Surrogate-model predictions for real and hypothetical materials (not first-principles results).

Cs5Cu5B2 (F-43m)
functional: ML-r²SCAN
plasmonic quality factor −ε$_1$/ε$_2$ at 633 nm: 0.08

LiAg$_4$ (#2)
functional: ML-r²SCAN
plasmonic quality factor −ε$_1$/ε$_2$ at 633 nm: 5.56

TaAgAu$_2$ (#229)
functional: ML-r²SCAN
plasmonic quality factor −ε$_1$/ε$_2$ at 633 nm: 0.54

Y4CoSn12 (Im-3m)
functional: ML-r²SCAN
plasmonic quality factor −ε$_1$/ε$_2$ at 633 nm: 0.36

SrPtAgSb2 (I-4m2)
functional: ML-r2SCAN+rVV10
plasmonic quality factor −ε$_1$/ε$_2$ at 633 nm: 0.04

RhCu$_4$Zn$_5$ (#123)
functional: ML-r²SCAN
plasmonic quality factor −ε$_1$/ε$_2$ at 633 nm: 1.53

Ge$_4$Nb$_3$Rh (#47)
functional: ML-r²SCAN
plasmonic quality factor −ε$_1$/ε$_2$ at 633 nm: 0.02

Hf$_2$Mg$_4$In$_2$Ni$_{15}$ (#40)
functional: ML-r²SCAN
plasmonic quality factor −ε$_1$/ε$_2$ at 633 nm: 0.42

Pr$_2$PtAu$_2$ (#12)
functional: ML-r²SCAN
plasmonic quality factor −ε$_1$/ε$_2$ at 633 nm: 0.17

MnTa$_5$V$_2$ (#139)
functional: ML-r²SCAN
plasmonic quality factor −ε$_1$/ε$_2$ at 633 nm: 0.09

Cu$_6$PtSi (#148)
functional: ML-r²SCAN
plasmonic quality factor −ε$_1$/ε$_2$ at 633 nm: 0.69

Sr$_4$AcHf$_2$Al$_3$Sn$_9$ (#107)
functional: ML-r²SCAN
plasmonic quality factor −ε$_1$/ε$_2$ at 633 nm: 0.02

CaPr4Pt5 (P4/mmm)
functional: ML-r²SCAN
plasmonic quality factor −ε$_1$/ε$_2$ at 633 nm: 0.06

Sr$_2$IrMg$_6$ (#162)
functional: ML-r²SCAN
plasmonic quality factor −ε$_1$/ε$_2$ at 633 nm: 0.76

Ga$_2$Ni$_3$ (#166)
functional: ML-r²SCAN
plasmonic quality factor −ε$_1$/ε$_2$ at 633 nm: 0.34

SrAg$_6$Sn$_6$ (#71)
functional: ML-r²SCAN
plasmonic quality factor −ε$_1$/ε$_2$ at 633 nm: 0.57